Estimated by a model fitted to DFT

| compound | functional | separation work [J m⁻²] |
|---|---|---|
| Pm-3m HoHg(100) on P4/mmm NbRu(101) | surrogate r2SCAN+rVV10 | 3.28 |